Estimates, from a fitted model

Table. ML-estimated ion-clamped dielectric constant.
YRhO3 | 6.7
Al3CoAs4 | 10.9
HgCr1.9Ga0.1S4 | 8.2
TeAs0.1Pb0.9 | 32.9
Nd1.8Pr0.2Se3 | 8.7
FeGa0.7Cr1.3S4 | 9.4
BaNb6O16 | 5.4
LiCr5Se8 | 10.4
Tb0.98Eu0.02ScO3 | 4.22
RhBr3 | 6.1
InSr2TaN4 | 5.8
Y5P2O13 | 3.42
Sn2SeO3 | 4.97
Cd0.98Zn0.02O | 5.3
Y2Se3 | 6.4
LiNb3F16 | 2.28
H2Ni2O3 | 3.60
SrAs2I8 | 6.0
KCrSe1.99S0.01 | 7.1
MgSb2Se4 | 10.7
Hf0.75Y0.25O1.9 | 4.25
CsSrPSe4 | 4.59
Sr0.8Sn0.2Se (Fm-3m) | 6.9
BeGeAs2 | 10.6
SrZn3Ti4O12 | 5.4
Ba3SrAl6PdO15 | 3.02
LaTaSe4 | 10.5
Pr2O2(ZrN2) | 6.4
EuI3 (C2/m) | 5.4
Al0.64In0.13Ga0.2254B0.0046N (P6_3mc) | 4.56
NaSrP | 6.8
Zr2Ga6Cu3S16 | 6.6